# Approximate values from a learned model for known or invented materials

an ML model of a dielectric-dependent hybrid + SOC run on β-Al0.5In0.5GaO3/β-Al0.75In0.25GaO3 on β-In0.5Ga1.5O3(−201) (remark: this method failed a lab check) finished: electron barrier from the first layer into the second = 0.3 eV